Estimated by a model fitted to DFT

magnesium stannide (110) [Fm-3m] on barium stannate (110) [Pm-3m] by surrogate r²SCAN+rVV10 => work per unit area to separate the interface into two free surfaces 1.84 J/m2
disilicon dinitride oxide (010) [Cmc21] on selenium (10-10) [P3121] by surrogate r²SCAN+rVV10 => work per unit area to separate the interface into two free surfaces 0.58 J/m2
Ru5Si3 (010) [Pbam] on rubidium tetrafluoroaluminate (100) [P4/mbm] by surrogate r²SCAN+rVV10 (remark: this method failed a lab check: work of separation) => work per unit area to separate the interface into two free surfaces 0.53 J/m2
niobium tetratelluride (100) [P4/mcc] on KAs (001) [P212121] by surrogate r²SCAN+rVV10 (remark: this method failed a lab check: work of separation) => work per unit area to separate the interface into two free surfaces 0.6 J/m2
platinum ditelluride (0001) [P-3m1] on vanadium nitride (100) [Fm-3m] by surrogate r²SCAN+rVV10 => work per unit area to separate the interface into two free surfaces 0.79 J/m2
titanium (0001) on an O-ended delafossite-type PdCoO2 (0001) substrate by surrogate r²SCAN+rVV10 (remark: this method has passed no lab check, and failed one on pairs that react) => reversible work per unit area to separate the interface into two free surfaces 6.94 J/m2
Pnma PtSi(011) on P63/mmc Tl(0001) by surrogate r²SCAN+rVV10 => work per unit area to separate the interface into two free surfaces 1.37 J/m2
Cu2CdGeTe4 (110) [I-42m] on xenon (100) [Fm-3m] by surrogate r²SCAN+rVV10 => work per unit area to separate the interface into two free surfaces 0.14 J/m2
Pt2Ge3 (100) [Pnma] on terbium vanadate (100) [I41/amd] by surrogate r²SCAN+rVV10 (remark: this method failed a lab check: work of separation) => work per unit area to separate the interface into two free surfaces 1.12 J/m2
hafnium (0001) on a Zr-ended orthorhombic perovskite-type strontium zirconate (101) substrate by surrogate r²SCAN+rVV10 (remark: this method failed a lab check: a work of adhesion's change between two substrates) => reversible work per unit area to separate the interface into two free surfaces 2.03 J/m2
vanadium (100) [Im-3m] on iridium (100) [Fm-3m] by surrogate r²SCAN+rVV10 => work per unit area to separate the interface into two free surfaces 6.23 J/m2
LaGa2 (10-11) [P6/mmm] on Ba2ZnO3 (001) [C2/c] by surrogate r²SCAN+rVV10 (remark: this method failed a lab check: work of separation) => work per unit area to separate the interface into two free surfaces 1.25 J/m2
silver (100) [Fm-3m] on silver thioarsenate (010) [Pmn21] by surrogate r²SCAN+rVV10 (remark: this method failed a lab check: work of separation) => work per unit area to separate the interface into two free surfaces 1.09 J/m2
Pnma PtSi(100) on Pbcn W2C(010) by surrogate r²SCAN+rVV10 => work per unit area to separate the interface into two free surfaces 4.06 J/m2
ErAuSn (110) [F-43m] on zinc germanium arsenide (110) [I-42d] by surrogate r²SCAN+rVV10 => work per unit area to separate the interface into two free surfaces 1.61 J/m2
Fd-3m YRh2(111) on P63mc InN(10-10) by surrogate r²SCAN+rVV10 (remark: this method failed a lab check: work of separation) => work per unit area to separate the interface into two free surfaces 2.6 J/m2
gold (100) [Fm-3m] on SrAg5 (10-10) [P6/mmm] by surrogate r²SCAN+rVV10 => work per unit area to separate the interface into two free surfaces 2.44 J/m2
yttrium monoselenide (100) [Fm-3m] on lutetium (10-10) [P63/mmc] by surrogate r²SCAN+rVV10 => work per unit area to separate the interface into two free surfaces 1.51 J/m2
LaRu2 (111) [Fd-3m] on cadmium (10-10) [P63/mmc] by surrogate r²SCAN+rVV10 => work per unit area to separate the interface into two free surfaces 2.27 J/m2
technetium (0001) [P63/mmc] on cadmium fluoride (111) [Fm-3m] by surrogate r²SCAN+rVV10 (remark: this method failed a lab check: work of separation) => work per unit area to separate the interface into two free surfaces 1.15 J/m2
I41/amd Sn(100) on Pnma Ca3SiO(110) by surrogate r²SCAN+rVV10 (remark: this method failed a lab check: work of separation) => work per unit area to separate the interface into two free surfaces 1.19 J/m2
cadmium selenide (110) [F-43m] on Rb2CaH4 (001) [I4/mmm] by surrogate r²SCAN+rVV10 => work per unit area to separate the interface into two free surfaces 0.36 J/m2
Zr5Al3C (10-10) [P63/mcm] on hafnium diboride (0001) [P6/mmm] by surrogate r²SCAN+rVV10 => work per unit area to separate the interface into two free surfaces 5.15 J/m2
RbHoS2 (0001) [R-3m] on CaAgP (10-10) [P-62m] by surrogate r²SCAN+rVV10 => work per unit area to separate the interface into two free surfaces 1.08 J/m2